{"formula": "HfGa2NiRh2Al3", "sg": "Amm2", "xc": "ML-r2SCAN", "intraband plasma frequency [eV]": 3.8}